Q: What does ML-r²SCAN+rVV10 give for C4H12F2Al2N2O8P2 in P-1?
A: The longitudinal sound velocity is 5.89 km/s.

Q: What does ML-DFT-r2SCAN give for Y$_{4}$IrZn$_{3}$ intermetallic in Pmmm?
A: The longitudinal sound velocity is 4.29 km/s.